Crystal; Symmetry; Case; Theory; Result
C16H12FBrO2S; P-1; -; ML-r²SCAN+rVV10 shifted to the HSE06 gap; V-number 19.4
Pb3BCNCl2; Pnma; at 300 K; ML-r2SCAN; heat-capacity-weighted mean anharmonic linewidth relative to frequency (%) 5.60
VCr2Sb9O28; R-3m; -; ML-r2SCAN; predicted band-gap energy (incl. SOC) 1.40 eV
LaTaTe; P-62m; -; ML-r2SCAN; ω_p,min 1.68 eV
ZrTa10MoC12; P-3m1; -; ML-r2SCAN; Im ε_inter at ħω = 1 eV 31.8
Mg3HgTe4; P-4m2; at 300 K; ML-r²SCAN+rVV10; median phonon MFP for thermal transport 18.6 nm
Rb2BaV4Se12; P63; -; ML-r2SCAN; wavenumber of the most intense infrared band 298 1/cm
Ho3Rh2Ge3; Cmcm; -; ML-r2SCAN; reflectance (λ = 550 nm) 43.7 %
Ba2LuNbS6; P-1; -; ML-r²SCAN shifted to the HSE06 gap; predicted absorption edge offset above E_g 0.211 eV
C28H34Cl4Zn2N4O2; P1; -; ML-r²SCAN+rVV10; predicted lowest direct bandgap 2.62 eV
Pt9H16ClCuVO8; P-1; -; ML-r²SCAN+rVV10; C12 57 GPa
HgAlAsSe; R3m; -; ML-r2SCAN; predicted band gap volume deformation potential -4.35 eV